Estimates, from a fitted model

compound | ML-estimated average atomic volume [Å³]
K1.94Rb0.06O2 | 19.32
Ce0.99Dy0.01 | 32.9
Li4Ga2Se5 | 21.7
Sr2O3 | 15.43
Sm2Fe7B3 | 12.60
Pr2Mn3Au9Si7 | 17.39
TiH2N2O6 | 10.92
K0.98Rb0.02HF2 | 13.79
FePb3C8Se7N5 | 22.2
RbCl2C3FO3 | 17.48
Na4Sn2Te5 | 32.5
Ba4Tl2Cu2HgS10 | 25.7
VP(IO4)2 | 15.03
Li3SbP3NO9 | 12.23
Al3Pt | 15.50
RbPbAsS5 | 27.0
GaC3PH8Cl3 | 14.36
Li2Er5In9 | 23.8
CsSnAs | 35.7
Li2B3SbO8 (No. 14) | 9.63
KBa4TbMo4O4 | 23.2
Ca5Sm8Mn4O21 | 13.61
Gd3Sn (No. 221) | 29.5
LiSbGeO5 | 11.69
O4SCl4 | 20.9
SnH8Br6N2 | 17.50
SrCrSnAs3O12 | 13.78
AsBr3CsF12V | 18.85
Cl4FeZn2 | 22.5
C6H11N2CrSe4 | 13.15
Ag3B2F23K2Pb6 | 15.52
CdSiAg2Te4 | 30.3